{"compound": "tetragonal Fe₆NiRh", "space_group": "No. 123", "method": "ML-r2SCAN meta-GGA", "plasma frequency [eV]": 5.65}
{"compound": "hexagonal Ru₁₂Sb₂Ge₇", "space_group": "No. 174", "method": "ML-r2SCAN meta-GGA", "plasma frequency [eV]": 2.00}
{"compound": "hexagonal TaTiB", "space_group": "No. 189", "method": "ML-r2SCAN meta-GGA", "plasma frequency [eV]": 3.42}
{"compound": "rhombohedral Lu₆InNi₄SnIr₄", "space_group": "No. 166", "method": "ML-r2SCAN meta-GGA", "plasma frequency [eV]": 3.24}
{"compound": "monoclinic Ca₆LaMg₂Al₃", "space_group": "No. 6", "method": "ML-r2SCAN meta-GGA", "plasma frequency [eV]": 2.04}
{"compound": "BiIr2Te3", "space_group": "P-3m1", "method": "ML-r2SCAN meta-GGA", "plasma frequency [eV]": 3.48}
{"compound": "MgZr2BeZnB10", "space_group": "Pnma", "method": "ML-r2SCAN meta-GGA", "plasma frequency [eV]": 3.41}
{"compound": "monoclinic Mn₃Be₉FeCo₂Sn₄", "space_group": "No. 12", "method": "ML-r2SCAN meta-GGA", "plasma frequency [eV]": 2.76}
{"compound": "orthorhombic ordered Ba₅.₂₅Ca₀.₇₅Ru₃Au", "space_group": "No. 44", "method": "ML-r2SCAN meta-GGA", "plasma frequency [eV]": 1.35}
{"compound": "orthorhombic HfWMg", "space_group": "No. 59", "method": "ML-r2SCAN meta-GGA", "plasma frequency [eV]": 4.00}
{"compound": "triclinic ThMn₂Si₂Pd₃", "space_group": "No. 1", "method": "ML-r2SCAN meta-GGA", "plasma frequency [eV]": 2.23}
{"compound": "PtLiTeO6", "space_group": "P42nm", "method": "ML-r2SCAN meta-GGA", "plasma frequency [eV]": 0.95}
{"compound": "ZrTi3Co8", "space_group": "P3m1", "method": "ML-r2SCAN meta-GGA", "plasma frequency [eV]": 2.54}
{"compound": "monoclinic PtSc₆Se₅", "space_group": "No. 12", "method": "ML-r2SCAN meta-GGA", "plasma frequency [eV]": 1.41}
{"compound": "AgCuSe2", "space_group": "C2/m", "method": "ML-r2SCAN meta-GGA", "plasma frequency [eV]": 3.03}
{"compound": "tetragonal Nb₄RhGa", "space_group": "No. 124", "method": "ML-r2SCAN meta-GGA", "plasma frequency [eV]": 2.81}